Estimates, from a fitted model

Columns: ML-estimated band gap [electronvolts]; ML-estimated Debye temperature θ_D [K]; ML-estimated high-frequency dielectric constant
Na2Sn2Cd3S8, 2.5 205 4.86
BiI0.95Br0.05O (space group Pnma), 1.8 146 7.4
LiBr0.94Cl0.06, 7.3 262 3.11
GdFeSi2O7, 2.9 533 3.47
SnBiIO2, 1.8 193 7.2
Cd0.97Zn0.03Te, 1.5 161 7.2
SrHgSnSe4, 2.1 171 6.7
HoRhO3, 1.8 419 6.6